Estimates, from a fitted model

For each compound: ML-estimated hardness [GPa]; ML-estimated bulk modulus B [GPa]; ML-estimated thermal conductivity [W/(m K)]; ML-estimated atomic volume Ω [Å^3]; ML-estimated fusion temperature [K]
Cu2Zn0.5Cd0.5SnS4 2.81 69 2.80 20.6 1200
Ta0.21Zr0.79Pt2 4.89 220 13.2 16.52 2200
Cs2(As3)Br (P4/mbm) 1.35 12.8 0.61 38.3 850
ZnB2AlI 5.2 55 15.2 16.82 1200
Al3C 6.2 116 33.0 13.40 1600
LuSm2Ge2 3.85 76 6.7 24.3 2000
Ta3N2 17.1 313 23.8 12.27 2800
Cs3RhSe3O12 (Cc) 2.26 24.5 1.20 18.57 870
MnVN3 9.2 144 14.4 10.63 1500
Cd0.96Zn0.04Se 0.86 53 4.67 27.8 1500
Nd4Ag6Sn3GeO17 5.5 127 1.40 14.20 1500
CaSm2Sn2 2.84 55 5.2 29.6 1800
FeSiMgPt 6.8 168 19.3 13.29 1600
As0.01Sb0.98Ni0.02Co0.96Fe0.02S 9.4 115 5.5 17.00 1300
I9CuTa10 2.07 35.3 1.33 27.1 1300
TmTaS 5.2 131 13.9 19.12 2300
FeGa2Te4 2.34 34.3 2.52 28.7 1100
Ge4Mg5 3.77 55 3.67 20.6 1000
Os0.24Ru0.76 4.59 343 94 13.70 2600
Ga0.0324V1.0476Nb0.9Mn4.02 9.0 162 6.4 12.96 1600
Zr0.108Ti0.972Nb0.9Cr4.02 8.9 201 29.0 14.01 1900
Al(FeN)2 9.7 166 11.4 10.08 1600
YNiGe2 3.83 108 18.8 17.49 1500
GdPt4Si 5.7 189 14.0 17.02 1900
Fe0.015Co0.96Ni0.0287SbPd0.0003S0.996 9.4 116 5.6 17.03 1300
NaMgO2 4.13 91 8.1 10.82 1600
Y2S13Te5 1.48 23.9 1.17 25.6 820
DyCuSbO 4.15 95 12.7 17.75 1600
Ru1.97Mn0.03Si3 11.8 212 9.8 13.46 1900
BaGe10 4.20 58 8.0 21.9 900
GaH2C4S3 1.96 10.3 3.30 17.12 550
Na2BaMg2Ge2 2.14 33.0 1.28 26.9 1100